amorphous yttrium tantalum silicon oxide (Y₀.₃₉Ta₀.₃₃Si₀.₂₈O₁.₉₇)
functional: ML-HSE06 hybrid DFT
remark: a learned potential made the glass
estimated energy gap including band tails: 5.11 eV

C40H26Rb2O8 [C2/c]
functional: ML-r²SCAN+rVV10
m_e*: 6.7 m_0

GeAs [C2/m], Si on As's site, in the growth that favours it most
functional: ML-r²SCAN+rVV10 with HSE06 band edges
remark: further charges may be stable
formation energy (E_F = E_g/2): 0.80 eV

C6H8AgBF4N4 [P-1]
functional: ML-r²SCAN and r²SCAN+rVV10
low-frequency dielectric constant: 4.23

Sr2U3SnBi6 [Pmma]
functional: ML-r²SCAN+rVV10
formation enthalpy: -0.60 eV per atom

MoS₂ [P6₃/mmc, No. 194], S-site Fe, defect formation energy minimized over growth conditions
functional: ML-r²SCAN+rVV10 with HSE06 band edges
remark: further charges may be stable
formation energy (E_F = E_g/2): 2.24 eV

Ca2YSbO6 [R-3]
functional: ML-r2SCAN meta-GGA
ε_elec from r2SCAN: 3.65

CoAl (110) in contact with B-type pentoxide-structured Ta₂O₅ (110)
functional: ML-r²SCAN+rVV10 with HSE06 band edges
Φ_Bn: 1.48 eV

SrNiIn4 [Pmma], In and Ni on each other's sites, charge: 0
functional: ML-r2SCAN meta-GGA
formation energy of a close antisite pair: 1.68 eV

Tl₂Ag₃Pd₂ [C2/m, No. 12]
functional: ML-r2SCAN meta-GGA
bare plasma frequency ω_pl: 5.91 eV

Zr₂C [P3̄1m, No. 162], (213̄1) slab
functional: ML-r2SCAN meta-GGA
WF: 3.29 eV

interface between LaPt₂ and AlGaN₂ (0001)
functional: ML-r2SCAN meta-GGA
interfacial energy: 1.20 J/m2

MgSb2O4 [P42/mbc], N on O's site
functional: ML-r²SCAN with HSE06 band edges
remark: further charges may be stable
(0/−1) thermodynamic transition level above the valence band edge: 1.27 eV

Ir (111) in contact with niobium monoxide-structured NbO (110)
functional: ML-r²SCAN+rVV10
remark: this method failed a lab check
work of separation: 4.05 J/m2

interface between MoRh₃ and AlN (0001̄)
functional: ML-r²SCAN with HSE06 band edges
remark: this method failed a lab check
Φ_Bn: 2.64 eV

Tl₂Rb₂Te₂S [C2/m, No. 12], S vacancy defect
functional: ML-r²SCAN+rVV10 with HSE06 band edges
remark: further charges may be stable
(+1/0) thermodynamic transition level above the valence band edge: 0.37 eV